Approximate values from a learned model for materials that may not exist

With ML-r2SCAN and r2SCAN+rVV10, we obtain for Rb2SiS3 [No. 12] an optical dielectric constant of 3.31. With ML-GW (G0W0 from r2SCAN), we obtain for Ag2CoGeTe2Se2 [No. 1] a predicted E_gap of 0.76 eV. With ML-r2SCAN+rVV10, we obtain for a (02-21)-oriented Zn2YAlS5 surface [No. 160] a specific surface energy of 0.66 J/m². With ML-r2SCAN+rVV10, we obtain for amorphous Hf86Y14 oxide (remark: a learned potential made the glass) an energy of formation ΔE_f of -3.76 eV atom⁻¹. With ML-r2SCAN+rVV10, we obtain for the 1L phosphorene/tantalum diselenide interface a work of adhesion W_adh for rigid separation of 0.30 J/m². With ML-r²SCAN, we obtain for Sc2Rh3In [No. 166] a Drude plasma frequency of 3.87 eV. With ML-r2SCAN+rVV10, we obtain for Ta2Bi2CF18 [No. 60] a predicted E_gap of 5.18 eV. Calculations on the (21-30) surface of HfO2 [P63/mmc] with ML-r²SCAN yield an IP of 6.43 eV. With ML-r2SCAN+rVV10, we obtain for the (001) surface of AgSb2F12 [P-1] (from the bulk band edges) an IP of 10.12 eV. Calculations on monolayer PtS2 on Co(0001) with ML-r2SCAN+rVV10 with HSE06 band edges (remark: this method failed a lab check) yield a Schottky barrier height for electrons of 1.18 eV. With ML-r2SCAN+rVV10 with HSE06 band edges, we obtain for LiGa(111) [Fd-3m] on a strontium sulfide (100) [Fm-3m] substrate (remark: this method failed a lab check) a Schottky barrier height for electrons of 0.77 eV. Calculations on Ba2ZnN2(001) [I4/mmm] covered by CuPN2(101) [I-42d] with ML-r2SCAN+rVV10 with HSE06 band edges yield a valence band offset (CuPN2 relative to Ba2ZnN2) of -1.18 eV.